| compound | symmetry | case | functional | remark | result |
|---|---|---|---|---|---|
| CaRbCoF6 | P-31c | 300 K | ML-r²SCAN+U | - | isotopically pure lattice thermal conductivity 1.4 W/m-K |
| a-Si0.53Nb0.47O0.154N1.387 | - | - | ML-r²SCAN+rVV10 | a learned potential made the glass | Young modulus 174 GPa |
| Pb2CdRuO6 | C2/m | - | ML-DFT (r2SCAN) | - | bulk modulus K 123 GPa |
| NbCr4C2N (0001) | R-3m | - | ML-RPBE | - | energy of adsorption of CH3 (GGA-RPBE) 0.2 eV |
| Fe2Co5Ir2 | C2/m | neutral iridium vacancy (V_Ir), Ir-rich chemical potentials | ML-DFT (r2SCAN) | - | defect formation enthalpy ΔHf 1.7 eV |
| Sr4CuO5 (31-2) | C2/m | from the bulk band edges | ML-r²SCAN+U | - | IP 3.5 eV |
| Pnma NiSi(111) on I4/mmm Ba2SnO4(001) | - | - | ML-r²SCAN+rVV10 with HSE06 band edges | this method failed a lab check | Ec − EF at the interface 0.8 eV |
| Mn3Co2Si2P6 | Ama2 | - | ML-DFT (r2SCAN) | - | plasma frequency 1.7 eV |
| Cs3AgAuSBr8 | C2/c | - | ML-r²SCAN+rVV10 | - | enthalpy of formation -1.0 eV atom⁻¹ |
| Bi3YSe6 | P21/m | (100) surface | ML-r²SCAN+rVV10 | - | E_surf 0.4 J m⁻² |
| antimony selenide | Pnma | zinc at the selenium position (Zn_Se), growth conditions giving the lowest defect formation energy | ML-r²SCAN+rVV10 with HSE06 band edges | further charges may be stable | defect formation energy at mid-gap 1.4 eV |
| Sr2SO2Br | R-3m | Sr vacancy | ML-r²SCAN with HSE06 band edges | further charges may be stable | (0/-) CTL above the VBM 1.3 eV |
| amorphous Al60Si40 oxynitride with 12% N | - | - | an ML model of a learned potential | - | mass per unit volume 2.7 g/cm3 |
| tetragonal BaSrTi2O6 (110) [perovskite (100)]/cubic InAs (100) junction | - | - | ML-r²SCAN+rVV10 | this method failed a lab check | separation work 1.0 J m⁻² |
| amorphous Al54Ca28Ti18 oxide | - | - | ML-r²SCAN+rVV10 | a learned potential made the glass | energy of formation ΔEf -3.3 eV atom⁻¹ |
| amorphous 45GeO2·18.3Al2O3·36.7ZrO2 | - | - | ML-r²SCAN+rVV10 | a learned potential made the glass | energy of formation ΔEf -2.8 eV atom⁻¹ |
| Ho3Zr2Ge3 (11-22) | P63/mcm | - | ML-DFT (r2SCAN) | - | E_surf 1.5 J m⁻² |
| Sc3Au on top of a-Al2O3 | - | - | ML-DFT (r2SCAN) | a learned potential made the glass | W_sep (unrelaxed) 3.8 J m⁻² |
| Ti2Nb11B11O48 | C2 | - | ML-DFT (r2SCAN) | - | bulk modulus K 219 GPa |
| cubic Mg2Si (110)/cubic Ge (100), coincidence cell 4 | - | - | ML-r²SCAN+rVV10 with HSE06 band edges | - | valence band offset of the film with respect to the substrate -0.3 eV |
| 1L BiOI contacted by Cd (0001) | - | - | ML-r²SCAN+rVV10 | - | Wad (unrelaxed) 0.3 J m⁻² |
| Ti2OSe2 | P-3m1 | - | ML-r²SCAN+rVV10 | - | enthalpy of formation -1.9 eV atom⁻¹ |
| amorphous Y64Si27Zr9 oxide | - | - | ML-DFT (r2SCAN) | a learned potential made the glass | DC dielectric constant 15 |
| HgCd3Te4 | Pmn21 | - | ML-G0W0 with spin-orbit coupling | - | estimated band-gap energy 1.1 eV |